At the ML-r2SCAN level, ordered Mg0.5Zn1.5Al [C2/c] shows an elastic modulus (E) of 64 GPa.
At the ML-r2SCAN level, the Pt-Au compound Pt2Au [P63/mmc] shows an elastic modulus (E) of 119 GPa.
According to ML-r2SCAN, La11ThTi2Ni2N20 [R-3m] has an elastic modulus (E) of 177 GPa.
According to ML-r2SCAN, the Hf-Rh-Zn compound Hf5Rh3Zn [P4/mmm] has an elastic modulus (E) of 144 GPa.
At the ML-r2SCAN level, the Sr-Ag-Mg compound Sr3AgMg [P21/m] shows an elastic modulus (E) of 19.7 GPa.
At the ML-r2SCAN+rVV10 level, BaLa9CdTe4S5 [R-3m] shows an elastic modulus (E) of 84 GPa.
At the ML-r2SCAN level, AlHf2SiTe2 [P-4m2] shows an elastic modulus (E) of 92 GPa.
According to ML-r2SCAN+rVV10, Ag2HgSiS4 [Pmn21] has an elastic modulus (E) of 42.8 GPa.
At the ML-r2SCAN+rVV10 level, Ta3Pd [Pm-3n] shows an elastic modulus (E) of 252 GPa.
According to ML-r2SCAN+rVV10, the silver calcium titanium sulfide Ag2CaTiS4 [I-42m] has an elastic modulus (E) of 25.3 GPa.
At the ML-r2SCAN+rVV10 level, the francium silver arsenide Fr3Ag3As2 [R-3m] shows an elastic modulus (E) of 23.7 GPa.
At the ML-r2SCAN level, Bi2I3Br3 [Cm] shows an elastic modulus (E) of 13.4 GPa.